Estimated by a model fitted to DFT

Be (10-11) covered by Nb2AlC (0001)
functional: ML-predicted r2SCAN+rVV10
work of separation per unit area: 4.57 J/m^2

Fd-3m NdPt2(111) on Im-3m Cr(100)
functional: ML-predicted r2SCAN+rVV10
work of separation per unit area: 3.1 J/m^2

Pm-3m CoGa(110) on Pm-3m Na3OCl(110)
functional: ML-predicted r2SCAN+rVV10
remark: this method failed a lab check: work of separation
work of separation per unit area: 0.54 J/m^2

Ba2CaWO6 (101) covered by ScGe (001)
functional: ML-predicted r2SCAN+rVV10
remark: this method failed a lab check: work of separation
work of separation per unit area: 1.54 J/m^2

AlInP2 (100) [zincblende (110)] covered by Tb2O2Te (103)
functional: ML-predicted r2SCAN+rVV10
work of separation per unit area: 1.01 J/m^2

Pm-3m HfIr3(111) on Im-3m Li(111)
functional: ML-predicted r2SCAN+rVV10
work of separation per unit area: 2.78 J/m^2

CuPN2 (101) covered by InTe (100)
functional: ML-predicted r2SCAN+rVV10
remark: this method failed a lab check: work of separation
work of separation per unit area: 1.61 J/m^2

Hf2Si (211) covered by YPt3 (100)
functional: ML-predicted r2SCAN+rVV10
work of separation per unit area: 5.03 J/m^2